Calculated results with some random noise added

α-Al2O3, Y_Al substitutional defect next to a single Zn atom replacing Al | approximate HSE06 | thermodynamic charge transition level (+1/0) from the valence band: 1.01 eV